Estimated by a model fitted to DFT

alpha-Al2O3 (R-3c), Nb on Al's site next to interstitial K; ML-hybrid DFT (HSE06); binding energy (positive if they attract) (Nb_Al(+2) + K_i(+1) → Nb_Al–K_i(+3)): -0.62 eV